Predictions of a model fitted to DFT for materials that may not exist (not first-principles results).

We ran ML-r2SCAN+rVV10 with HSE06 band edges on the I4/mmm Ca₄As₂O (001)/F4̄3m InP (110) interface and found that its valence band step from the substrate to the film is 0.3 eV. We ran ML-r2SCAN+rVV10 with HSE06 band edges on Pca21 HfO2(210) on I4/mcm BaTe2(112) and found that its valence band step from the substrate to the film is -3.6 eV. We ran ML-r2SCAN+rVV10 with HSE06 band edges on the Fm3̄m SrF₂ (111)/Fd3̄m Si (100) interface, coincidence cell 2 and found that its valence band step from the substrate to the film is -5.8 eV. When C2/m Ga2O3(100) on R-3m RbLuS2(10-14) is calculated with ML-r2SCAN+rVV10 with HSE06 band edges, the valence band step from the substrate to the film is -2.5 eV. When the P3₁21 BeF₂ (101̄0)/P4₂/mnm ZnSb₂O₆ (100) interface is calculated with ML-r2SCAN+rVV10 with HSE06 band edges, the valence band step from the substrate to the film is -2.4 eV. When Fm-3m SrCl2(111) on Pm-3m Ca3BiN(110) is calculated with ML-r2SCAN+rVV10 with HSE06 band edges, the valence band step from the substrate to the film is -6.1 eV. When C2/c BiO2(100) on Fd-3m Si(110) is calculated with ML-r2SCAN+rVV10 with HSE06 band edges, the valence band step from the substrate to the film is -1.2 eV. We ran ML-r2SCAN+rVV10 with HSE06 band edges on the Cmcm SnSe (010)/Pnna SnWO₄ (010) interface and found that its valence band step from the substrate to the film is 1.2 eV. We ran ML-r2SCAN+rVV10 with HSE06 band edges on the P3₂21 SiO₂ (101̄0)/R3m AlGaZnO₄ (112̄0) interface and found that its valence band step from the substrate to the film is -0.9 eV. When the F4̄3m ZnS (110)/P2/c GdTaO₄ (001) interface is calculated with ML-r2SCAN+rVV10 with HSE06 band edges (remark: 4f levels left out), the valence band step from the substrate to the film is 2.2 eV. When R-3m Bi2Se3(0001) on P-4m2 Fe2SbP(001) [zincblende (100)] is calculated with ML-r2SCAN+rVV10 with HSE06 band edges, the valence band step from the substrate to the film is -0.4 eV. We ran ML-r2SCAN+rVV10 with HSE06 band edges on the Pm3̄m TlBr (110)/Pnnm FeSe₂ (010) interface and found that its valence band step from the substrate to the film is -1.1 eV.